Surrogate-model predictions

estimated r2SCAN+rVV10 run on P6/mmm HfB2(10-11)/P6_3/mmc Ti3Al(10-10) stack finished: work of separation (WoS) = 4.2 J/m^2